Learned estimates of DFT results (not calculations).

| compound | functional | remark | work of separation [J/m²] |
|---|---|---|---|
| TaN-ended tungsten carbide-structured TaN (10−11)–Pd (111) interface | ML-r²SCAN+rVV10 | this method failed a lab check | 3.8 |